Estimates for ideal, clean interfaces

Bi$_4$Se$_3$ (0001)/RuSb$_2$ (110) interface by estimated r²SCAN+rVV10 (remark: this method failed a lab check: work of separation) -> ideal work of separation 0.44 J m-2